Calculated results with some random noise added

Crystal & Space group & System & Method & Remark & Result \\
\hline
tungsten disulphide & P63/mmc & Na interstitial migration, bulk 2H, 1+ charge state & approximate r²SCAN & r2SCAN's barrier changed by -0.16 eV from the smaller supercell to the larger, so it may not be converged in the cell's size & migration barrier in the (0 0 1) plane 1.4 eV \\
tungsten diselenide & P63/mmc & diffusion of Se-site N via Se vacancies, bulk 2H, 1+ charge state & approximate r²SCAN & - & migration barrier in the (0 0 1) plane 2.83 eV \\
gallia & C2/m & Mo interstitial migration, β-phase, 2+ charge state, unpaired electrons: 2 & approximate HSE & In r2SCAN a form with the displaced host atom further from the guest, or the host further rearranged, lies up to 0.3 eV below the lowest compact form & migration barrier height along [0 1 0] 1.59 eV \\
gallium(III) arsenide & - & Hf interstitial migration, 2+ charge state, unpaired electrons: 2 & approximate r²SCAN & The search reached its limit of time before it had tried every likely hop, so a lower path is likelier than usual; If the spin changes on the way, to 0 unpaired electrons, the barrier in r2SCAN could be as low as 0.98 eV; If the spin changes on the way, to 0 unpaired electrons, the barrier in HSE06 could be as low as 1.01 eV & migration energy (Em) for three-dimensional transport 1.45 eV \\
gallium(III) nitride & - & As interstitial migration, 1- charge state & approximate r²SCAN & In r2SCAN a form with the displaced host atom further from the guest, or the host further rearranged, lies up to 0.3 eV below the lowest compact form & migration barrier in the (0 0 1) plane 1.53 eV \\
calcium fluoride & Fm-3m & S interstitial migration, fluorite-type, 2+ charge state & approximate r²SCAN & - & migration energy (Em) for three-dimensional transport 0.62 eV \\
boron arsenide & F-43m & diffusion of As-site Se via As vacancies, zinc-blende, neutral charge state & approximate HSE & In r2SCAN the search met a form with two or more host atoms on other elements' sites, 4.9 eV under the path's top; The r2SCAN search in 64 sites also met a path whose top is at only about 6.1 eV; The program warned of unstable_filling at the lowest form or on the highest hop, so an electronic state may not be the lowest; At the highest saddle the closed shell isn't the lowest electronic state & migration energy (Em) for three-dimensional transport 6.7 eV \\
disilicon dinitride oxide & Cmc21 & B interstitial migration, orthorhombic, 1- charge state & approximate r²SCAN & - & migration barrier in the (0 0 1) plane 3.56 eV \\
aluminum nitride & - & diffusion of Al-site Hf via Al vacancies, 2- charge state & approximate r²SCAN & - & migration energy (Em) for three-dimensional transport 3.11 eV \\
ZrSiO4 & I41/amd & In migration by the interstitial mechanism, zircon-type, charge +1 & approximate r²SCAN & - & migration barrier height along [0 0 1] 0.31 eV \\
yttrium trifluoride & Pnma & Zn interstitial migration, orthorhombic, 2+ charge state & approximate HSE & - & migration barrier height along [0 1 0] 1.89 eV \\
SiC & F-43m & O migration by the vacancy mechanism, 3C, on Si's site, paired with a vacancy of Si, charge -2, unpaired electrons: 2 & approximate r²SCAN & If the spin changes on the way, to 0 unpaired electrons, the barrier in r2SCAN could be as low as 6.79 eV; If the spin changes on the way, to 0 unpaired electrons, the barrier in HSE06 could be as low as 6.85 eV; In r2SCAN, in the smaller cell, this record's own spin lies at only 7.41 eV at the highest saddle of the path with 0 unpaired electrons & migration energy (Em) for three-dimensional transport 8.75 eV \\
molybdenum & - & diffusion of Mo-site vanadium via Mo vacancies & approximate r²SCAN & - & migration energy (Em) for three-dimensional transport 1.35 eV \\
lanthanum(III) oxide & P-3m1 & diffusion of O-site C via O vacancies, hexagonal, neutral charge state & approximate r²SCAN & - & migration barrier in the (0 0 1) plane 0.78 eV \\
indium sesquioxide & Ia-3 & diffusion of In-site Ti via In vacancies, bixbyite, 2- charge state & approximate r²SCAN & The lowest form's or the saddle's largest moves, in the smaller cell and then in HSE06, add up to over 0.8 Å, so HSE06's value is less sure & migration energy (Em) for three-dimensional transport 2.43 eV \\
hafnium dioxide & P21/c & diffusion of O-site N via O vacancies, monoclinic, 1- charge state & approximate r²SCAN & - & migration barrier height along [0 1 0] 2.97 eV \\